{"formula": "monoclinic Li2Cu3AgP3S12", "sg": "P21/c, monoclinic", "xc": "ML-DD-r2SCANH with spin-orbit coupling", "predicted band gap [eV]": 1.89}
{"formula": "monolayer PdS2 on TiN(100)", "xc": "ML-r2SCAN+rVV10 with HSE06 band edges", "remark": "this method failed a lab check", "n-type Schottky barrier height [eV]": 0.55}
{"formula": "cubic ordered GeAs0.25P0.75", "sg": "P-43m, cubic", "xc": "ML-hybrid DFT (HSE06)", "high-frequency dielectric constant": 11.3}
{"formula": "W3In/a-SiO2", "xc": "ML-DFT (r2SCAN)", "remark": "a learned potential made the glass", "unrelaxed W_sep [J m⁻²]": 0.34}
{"formula": "Mg2ZnTe3", "sg": "Imm2", "xc": "ML-hybrid DFT (HSE06)", "predicted band gap [eV]": 2.85}
{"formula": "YPd3Te4", "sg": "Pm-3n", "case": "(111) surface", "xc": "ML-DFT (r2SCAN)", "workfunction [eV]": 4.73}
{"formula": "AlSb/GaPSb (Sb fraction 0.8125) heterostructure on In0.0625Ga0.9375Sb(001)", "xc": "ML-HSE06+SOC", "remark": "this method failed a lab check", "band offset CBM(GaP0.1875Sb0.8125) − CBM(AlSb) [eV]": -0.65}
{"formula": "tetragonal K3ZnBr5", "sg": "I4/mcm, tetragonal", "xc": "ML-r2SCAN+rVV10", "predicted band gap [eV]": 4.17}
{"formula": "P42/nmc ZrO2(100) on I-42d CuInS2(110)", "xc": "ML-r2SCAN+rVV10 with HSE06 band edges", "band offset VBM(ZrO2) − VBM(CuInS2) [eV]": -3.00}
{"formula": "amorphous Sb25Si75", "xc": "ML-r2SCAN+D3", "remark": "a learned potential made the glass", "energy of formation per atom [eV atom⁻¹]": -0.21}
{"formula": "triclinic Ta7O16(LaO3)", "sg": "P1, triclinic", "case": "temperature: 300", "xc": "ML-DFT (r2SCAN)", "average lattice thermal conductivity κ_L at room temperature without isotope scattering (Boltzmann transport equation, r2SCAN) [W/mK]": 3.9}
{"formula": "orthorhombic AuNO3", "sg": "Cmcm, orthorhombic", "xc": "ML-DFT (r2SCAN)", "hole mass [m_0]": 1.26}
{"formula": "RaAu2O2", "sg": "I41/amd", "case": "neutral Ra vacancy, Ra-rich", "xc": "ML-DFT (r2SCAN)", "formation energy E_f [eV]": 6.44}
{"formula": "bilayer CaHCl", "xc": "ML-r2SCAN+rVV10", "remark": "this method failed a lab check", "ideal work of separation [J m⁻²]": 0.363}
{"formula": "orthorhombic Ba3Pb9Bi4Br12(011) surface", "sg": "Pmmm, orthorhombic", "xc": "ML-DFT (r2SCAN)", "E_surf [J m⁻²]": 0.19}
{"formula": "Sr2GeSeSO", "sg": "C2/c", "xc": "ML-DD-RSH-CAM with spin-orbit coupling", "predicted band gap [eV]": 2.77}
{"formula": "monoclinic Al2V3Ge2Se5", "sg": "Pm, monoclinic", "xc": "ML-r2SCAN+rVV10", "incompressibility [GPa]": 60}
{"formula": "SmCuSSe", "sg": "P4/nmm", "case": "Sm on Cu's site", "xc": "ML-hybrid DFT (HSE06)", "remark": "further charges may be stable; 4f levels left out", "(0/+1) donor level above the valence band [eV]": 1.68}
{"formula": "monoclinic AgAuIn2Te2Se2", "sg": "C2, monoclinic", "case": "Te vacancy", "xc": "ML-r2SCAN+rVV10 with HSE06 band edges", "remark": "further charges may be stable", "acceptor ionization energy (-1/0) [eV]": 0.56}
{"formula": "monoclinic Mg3Pb12Se10S5", "sg": "C2, monoclinic", "xc": "ML-r2SCAN and r2SCAN+rVV10", "total (electronic + ionic) dielectric constant": 80}
{"formula": "monoclinic SbS2(31-2) surface", "sg": "C2/m, monoclinic", "case": "from the bulk band edges", "xc": "ML-hybrid DFT (HSE06)", "VBM depth below vacuum [eV]": 5.55}
{"formula": "CsGaH4", "sg": "Pnma", "xc": "ML-DFT (r2SCAN)", "remark": "without LO-TO splitting", "top zone-centre optical mode [cm⁻¹]": 1892}
{"formula": "Cu(111)/orthorhombic perovskite-type NaTaO3(120)", "xc": "ML-r2SCAN+rVV10 with HSE06 band edges", "n-type Schottky barrier height [eV]": 0.17}
{"formula": "cubic Sr3ZnO4(110) surface", "sg": "Pm-3m, cubic", "xc": "ML-r2SCAN+rVV10", "E_surf [J m⁻²]": 0.81}
{"formula": "trigonal barium fluoride(01-12) surface", "sg": "P3121, trigonal", "xc": "ML-r2SCAN+U", "E_surf [J m⁻²]": 0.49}
{"formula": "tetragonal Ba2AgZn4Ga3", "sg": "P-4m2, tetragonal", "xc": "ML-DFT (r2SCAN)", "plasma frequency [eV]": 4.17}
{"formula": "Ca3P6O6N8", "sg": "P-3", "xc": "ML-DFT (r2SCAN)", "conduction-band effective mass [m_0]": 1.09}
{"formula": "triclinic Li7P3S11", "sg": "P-1, triclinic", "xc": "ML-DD-RSH-CAM with spin-orbit coupling", "predicted band gap [eV]": 4.76}
{"formula": "R-3m Al4C3(0001) on I4/mmm Sr4As2O(001)", "xc": "ML-r2SCAN+rVV10", "remark": "this method failed a lab check", "work of separation W_sep [J m⁻²]": 0.69}
{"formula": "orthorhombic AlInFeBiSb4", "sg": "Pmm2, orthorhombic", "xc": "ML-DFT (PBEsol)", "incompressibility [GPa]": 52}
{"formula": "triclinic Be4GaB9N6O10", "sg": "P-1, triclinic", "case": "calculated at 300 K", "xc": "ML-DFT (r2SCAN)", "phonon thermal conductivity of the isotopically pure crystal [W/mK]": 34}
{"formula": "crystalline Nb3CrC4/a-Al2O3, interfacial oxygen 4.5 nm⁻²", "xc": "ML-DFT (r2SCAN)", "remark": "a learned potential made the glass", "unrelaxed W_sep [J m⁻²]": 2.12}